Output of a DFT surrogate for materials that may not exist.

We ran ML-HSE06 hybrid DFT on H in an interstitial position in GdNbCuAu3O9 (P-1) (remark: further charges may be stable) and found that its E(1+/0) - E_VBM is 1.47 eV.

When Cs2LiAlH6 (P1) is calculated with ML-HSE06 hybrid DFT, the estimated energy band gap is 3.92 eV.

When a-La25Ta29Ti46 is calculated with ML-r2SCAN meta-GGA (remark: a learned potential made the glass; the modulus is about 15% above a fully relaxed glass's), the elastic modulus is 54 GPa.

We ran ML-r2SCAN meta-GGA on Eu2B3C2 (P2/m) and found that its plasma energy ħω_p is 1.62 eV.

When a Cl vacancy in Rb3HCl2 (P-3m1) is calculated with ML-HSE06 hybrid DFT (remark: further charges may be stable), the E(0/1−) - E_VBM is 4.32 eV.

When non-crystalline Zn0.41Sn0.36Mg0.23O1.36 is calculated with ML-r²SCAN+rVV10 (remark: a learned potential made the glass), the per-atom formation energy is -1.92 eV per atom.

We ran ML-GW (G0W0 from HSE06) on Pb3MgAu4 (P-1) and found that its estimated energy band gap is 0.44 eV.

We ran ML-HSE06 hybrid DFT on Ba2TaVO6 (I4/mmm) and found that its estimated energy band gap is 2.37 eV.

When the (11-2) surface of Ni5SiN6 (C2) is calculated with ML-r2SCAN meta-GGA, the surface energy σ is 1.21 J/m^2.

We ran ML-HSE06 + SOC on the Mg0.0625Cd0.9375Se/Ga0.8125In0.1875Sb heterojunction, (001) orientation, at the in-plane lattice constant of GaSb (remark: this method failed a lab check) and found that its CBM of In0.1875Ga0.8125Sb relative to Cd0.9375Mg0.0625Se is 0.47 eV.

We ran ML-r2SCAN meta-GGA on a (1 2 0)-oriented surface of Ba3Si4Te (Pnma) and found that its surface energy σ is 0.42 J/m^2.

When a tetragonal Hf2Si(101)/tetragonal AlGaAs2(100) [zincblende (110)] stack, fit 3 is calculated with ML-r²SCAN+rVV10 (remark: this method failed a lab check), the work of separation W_sep is 2.06 J/m^2.

We ran ML-r²SCAN+rVV10 on TlFeTe2 (Fdd2) and found that its estimated energy band gap is 0.66 eV.

When non-crystalline Ge26Se74 is calculated with ML-r²SCAN+rVV10 (remark: a learned potential made the glass), the per-atom formation energy is -0.14 eV per atom.

When a neutral Ru vacancy in Co3RuPd2 (P4mm) (Ru-rich) is calculated with ML-r2SCAN meta-GGA, the formation energy E_f is 1.31 eV.

When PbAs2Te4 (Pnma) is calculated with ML-r²SCAN+rVV10, the electron effective mass m* is 0.246 m_e.

We ran ML-r2SCAN meta-GGA on Ti3Mn2Al (P4/mmm) and found that its enthalpy of formation is -0.25 eV per atom.

We ran ML-r²SCAN with hybrid band edges on amorphous Sc0.8Lu0.2O1.5 on 4H-SiC (remark: a learned potential made the glass; this method failed a lab check) and found that its CBO (barrier for electrons) is 0.49 eV.

We ran ML-r²SCAN+rVV10 with HSE06 band edges on monolayer WSi2N4 on Ru(10-11) (remark: this method failed a lab check) and found that its ΦBn is 0.61 eV.

We ran ML-HSE06 + SOC on the Ga0.4375In0.5625As/Zn0.375Mg0.625Se0.375Te0.625 heterojunction, (001) orientation, at the in-plane lattice constant of InP (remark: this method failed a lab check) and found that its VBM of In0.5625Ga0.4375As relative to Zn0.375Mg0.625Se0.375Te0.625 is 0.53 eV.

When a (10-11)-oriented surface of Mn3FeB30 (R-3m) is calculated with ML-r2SCAN meta-GGA, the surface energy σ is 2.35 J/m^2.

We ran ML-r2SCAN meta-GGA on RbAgZnF4 (I4mm) and found that its enthalpy of formation is -2.30 eV per atom.

We ran ML-r²SCAN+U on KVF4 (Pna2_1) and found that its hole effective mass is 19.8 m_e.

We ran ML-HSE06 + SOC on the In0.375Ga0.625As0.4375Sb0.5625/InP heterojunction, (001) orientation, at the in-plane lattice constant of GaAs (remark: this method failed a lab check) and found that its VBM of In0.375Ga0.625As0.4375Sb0.5625 relative to InP is 1.16 eV.

We ran ML-r²SCAN+rVV10 with HSE06 band edges on HfO2(011) [Pbca] with a tetragonal CdZnTe2(112) [zincblende (110)] overlayer and found that its VBM of CdZnTe2 relative to HfO2 is 2.98 eV.

We ran ML-r²SCAN+rVV10 with HSE06 band edges on Ir(111) on lithium metasilicate-structured Li2SiO3(100) and found that its ΦBn is 4.31 eV.

We ran ML-r2SCAN meta-GGA on BaY2SnGe6N12 (P2_12_12_1) (remark: without LO-TO splitting) and found that its maximum zone-center phonon frequency (no LO-TO splitting) is 886 cm-1.

We ran ML-r²SCAN+rVV10 on Pmmn Cu3Sn(100) on P-3m1 CaCd2As2(0001) (remark: this method failed a lab check) and found that its work of separation W_sep is 1.03 J/m^2.

We ran ML-r²SCAN+rVV10 on a tetragonal CoPt(001)/bcc Cr(100) stack (remark: this method failed a lab check) and found that its work of separation W_sep is 3.97 J/m^2.

When CaZn3S4 (I-42m) is calculated with ML-r2SCAN meta-GGA, the electron effective mass m* is 0.246 m_e.

When Sc3SbO3 (P-1) is calculated with ML-r2SCAN meta-GGA (remark: without LO-TO splitting), the maximum zone-center phonon frequency (no LO-TO splitting) is 592 cm-1.

When BaCd3S4 (P3m1) is calculated with ML-HSE06 + SOC, the hole effective mass is 1.26 m_e.